Estimates for ideal, clean interfaces

P-421c Pd4S(110) on Fm-3m Al(100)
functional: ML-r2SCAN+rVV10
interfacial work of separation: 4.76 J m⁻²

K(110) deposited on KBr(001)
functional: ML-r2SCAN+rVV10
remark: this method failed a lab check: a work of adhesion's change between two substrates
interfacial work of separation: 0.19 J m⁻²

SmRh(111) (Pm-3m) grown on PdHg(111) (P4/mmm)
functional: ML-r2SCAN+rVV10
interfacial work of separation: 2.93 J m⁻²

R-3m NaHoS2(0001) on P-3m1 BaMg2As2(0001)
functional: ML-r2SCAN+rVV10
interfacial work of separation: 0.6 J m⁻²

Hf(0001) deposited on LaPO4(001)
functional: ML-r2SCAN+rVV10
remark: this method failed a lab check: a work of adhesion's change between two substrates
interfacial work of separation: 1.39 J m⁻²

YOF(0001) (R-3m) grown on BiOBr(001) (P4/nmm)
functional: ML-r2SCAN+rVV10
interfacial work of separation: 0.24 J m⁻²

ScPd3(100) (Pm-3m) grown on NiB(010) (Cmcm)
functional: ML-r2SCAN+rVV10
interfacial work of separation: 3.33 J m⁻²

Cu(111) (Fm-3m) grown on C(100) (Fd-3m)
functional: ML-r2SCAN+rVV10
remark: this method failed a lab check: work of separation
interfacial work of separation: 3.09 J m⁻²

TmIn3(100) (Pm-3m) grown on V8N(100) (P4_2/mnm)
functional: ML-r2SCAN+rVV10
interfacial work of separation: 3.44 J m⁻²

IrGe(011) (Pnma) grown on BaNiO3(10-10) (P6_3/mmc)
functional: ML-r2SCAN+rVV10
remark: this method failed a lab check: work of separation
interfacial work of separation: 1.3 J m⁻²

Cs(110) (Im-3m) grown on B6P(10-11) (R-3m)
functional: ML-r2SCAN+rVV10
remark: this method failed a lab check: work of separation
interfacial work of separation: 1.15 J m⁻²

Pnnm NiSb2(010) on P63/mmc LiNbO2(0001)
functional: ML-r2SCAN+rVV10
remark: this method failed a lab check: work of separation
interfacial work of separation: 0.74 J m⁻²

R-3m RbLaSe2(10-14) on R-3m B6P(10-11)
functional: ML-r2SCAN+rVV10
interfacial work of separation: 1.19 J m⁻²

ZrB2(10-11) (P6/mmm) grown on YCu5(11-21) (P6/mmm)
functional: ML-r2SCAN+rVV10
interfacial work of separation: 3.24 J m⁻²

In(101) deposited on SrF2(110)
functional: ML-r2SCAN+rVV10
remark: this method failed a lab check: a work of adhesion's change between two substrates
interfacial work of separation: 0.34 J m⁻²

Sb2S3(100) (Pnma) grown on BaSiN2(010) (Cmce)
functional: ML-r2SCAN+rVV10
interfacial work of separation: 0.47 J m⁻²

SnTe(110) (Fm-3m) grown on NaCl(110) (Fm-3m)
functional: ML-r2SCAN+rVV10
interfacial work of separation: 0.26 J m⁻²

Ti2Se(100) (Pnnm) grown on Mo3Te4(10-11) (R-3)
functional: ML-r2SCAN+rVV10
interfacial work of separation: 1.78 J m⁻²

Pt(100) (Fm-3m) grown on RuAl2(001) (Fddd)
functional: ML-r2SCAN+rVV10
remark: this method failed a lab check: work of separation
interfacial work of separation: 4.54 J m⁻²

RuAl(100) (Pm-3m) grown on NbN(100) (Fm-3m)
functional: ML-r2SCAN+rVV10
interfacial work of separation: 5.95 J m⁻²

WC(10-11) (P-6m2) grown on Li2Se(111) (Fm-3m)
functional: ML-r2SCAN+rVV10
remark: this method failed a lab check: work of separation
interfacial work of separation: 1.34 J m⁻²

Co(111) (Fm-3m) grown on VN(100) (Fm-3m)
functional: ML-r2SCAN+rVV10
interfacial work of separation: 2.88 J m⁻²

ScGe(010) (Cmcm) grown on SrBi2Ta2O9(100) (Cmc2_1)
functional: ML-r2SCAN+rVV10
remark: this method failed a lab check: work of separation
interfacial work of separation: 2.36 J m⁻²

Cu(111) (Fm-3m) grown on CoSi(100) (P2_13)
functional: ML-r2SCAN+rVV10
interfacial work of separation: 3.32 J m⁻²